Surrogate-model predictions

With estimated r2SCAN+rVV10, we obtain for Ag₂BaGeS₄ (001) with a LuPd (100) overlayer (remark: this method failed a lab check: work of separation) a work of separation of 2.8 J/m².
Calculations on PtGeSe (010) with an YGe₃ (010) overlayer with estimated r2SCAN+rVV10 (remark: this method failed a lab check: work of separation) yield a work of separation of 2.41 J/m².
Calculations on Li₂Te (110) with a NiSb₂ (010) overlayer with estimated r2SCAN+rVV10 (remark: this method failed a lab check: work of separation) yield a work of separation of 0.44 J/m².
Calculations on LaMg₃ (110) with a Ni₃P (100) overlayer with estimated r2SCAN+rVV10 yield a work of separation of 2.95 J/m².
With estimated r2SCAN+rVV10, we obtain for Pmmn Cu3Al(100) on Pnma Cr3C(010) a work of separation of 4.5 J/m².
With estimated r2SCAN+rVV10, we obtain for I4/mmm Pt2Si(100) on I-4 ZnGa2Te4(100) (remark: this method failed a lab check: work of separation) a work of separation of 1.16 J/m².
With estimated r2SCAN+rVV10, we obtain for the Al₃Sc (111)/TiSi₂ (001) (C54 type) interface (remark: this method has passed no lab check, and failed one on pairs that react) a work of separation of 2.87 J/m².
Calculations on BaMoO₃ (110) with an As (0001) overlayer with estimated r2SCAN+rVV10 yield a work of separation of 0.58 J/m².
With estimated r2SCAN+rVV10, we obtain for BaMoO₃ (111) with an Os (10-11) overlayer a work of separation of 4.22 J/m².
With estimated r2SCAN+rVV10, we obtain for Im-3m Cr(110) on I4/mcm Ta2Si(211) a work of separation of 4.3 J/m².
Calculations on InPO₄ (011) with a GeS (001) overlayer with estimated r2SCAN+rVV10 yield a work of separation of 0.61 J/m².
With estimated r2SCAN+rVV10, we obtain for SrTiO₃ (100) with a HfH₂ (101) overlayer (remark: this method failed a lab check: work of separation) a work of separation of 1.66 J/m².
With estimated r2SCAN+rVV10, we obtain for P63/mmc Ru2B3(10-12) on Fdd2 Y3Ge5(010) a work of separation of 3.37 J/m².
With estimated r2SCAN+rVV10, we obtain for MgTa₂O₆ (100) with a FeNi (001) overlayer (remark: this method failed a lab check: work of separation) a work of separation of 1.75 J/m².
Calculations on Cmcm TiSi2(001) on Cmc21 Ag2GeS3(110) with estimated r2SCAN+rVV10 (remark: this method failed a lab check: work of separation) yield a work of separation of 1.5 J/m².
With estimated r2SCAN+rVV10, we obtain for Co₂Si (001) with a Hf₃Ge₂ (111) overlayer a work of separation of 4.09 J/m².
With estimated r2SCAN+rVV10, we obtain for KAlF₄ (001) with a rhombohedral Al₂O₃ (01-12) overlayer a work of separation of 0.46 J/m².
Calculations on Ti₂AlN (0001) with a Tl (10-11) overlayer with estimated r2SCAN+rVV10 yield a work of separation of 2.47 J/m².
With estimated r2SCAN+rVV10, we obtain for Pm-3m AuZn(111) on P63mc MoN(10-11) a work of separation of 2.35 J/m².
With estimated r2SCAN+rVV10, we obtain for Cmce KO(110) on R-3m NaRhO2(10-14) a work of separation of 0.91 J/m².
Calculations on P-3m1 PtS2(0001) on F-43m GaSb(110) with estimated r2SCAN+rVV10 yield a work of separation of 0.26 J/m².
Calculations on IrGe (001) with a ScGe (010) overlayer with estimated r2SCAN+rVV10 yield a work of separation of 2.5 J/m².
Calculations on Li₃N (11-20) with a Bi₂O₂Se (101) overlayer with estimated r2SCAN+rVV10 yield a work of separation of 1.87 J/m².
Calculations on Sb₂S₃ (100) with a Li₂Te (110) overlayer with estimated r2SCAN+rVV10 yield a work of separation of 0.29 J/m².